Properties predicted by machine learning for known or invented materials (not calculations):

[ML-r2SCAN+rVV10] Au4NiS3 (space group Pm, #6): ε2 at 0.75 eV excluding the intraband (Drude) term = 10.5
[ML-r2SCAN] Al4PtNi3 (space group R3, #146): ε2 at 0.75 eV excluding the intraband (Drude) term = 38.2
[ML-r2SCAN] SrMgAgSn2 (space group I-4m2): ε2 at 0.75 eV excluding the intraband (Drude) term = 7.8
[ML-r2SCAN] Ru3Ni5GaAl5Mg3 (space group Pm, #6): ε2 at 0.75 eV excluding the intraband (Drude) term = 40.3
[ML-r2SCAN] PuSi2O (space group R-3m, #166): ε2 at 0.75 eV excluding the intraband (Drude) term = 20.5
[ML-r2SCAN] SnU3Zr12S2 (space group P-62m, #189): ε2 at 0.75 eV excluding the intraband (Drude) term = 59
[ML-r2SCAN] Zn3AlIr2Ca2 (space group Cm, #8): ε2 at 0.75 eV excluding the intraband (Drude) term = 43.7
[ML-r2SCAN] Co5PdPt3Rh (space group P-4m2): ε2 at 0.75 eV excluding the intraband (Drude) term = 44.8
[ML-r2SCAN] Ta4CSi2 (space group Pbam, #55): ε2 at 0.75 eV excluding the intraband (Drude) term = 37.4
[ML-r2SCAN] Pt3Cu10Mg6Ba2 (space group I41/acd, #142): ε2 at 0.75 eV excluding the intraband (Drude) term = 66
[ML-r2SCAN] NiCuPdRh (space group F-43m, #216): ε2 at 0.75 eV excluding the intraband (Drude) term = 67
[ML-r2SCAN] Mg3Sc3Si4Sn4Ir8 (space group Imm2): ε2 at 0.75 eV excluding the intraband (Drude) term = 27.2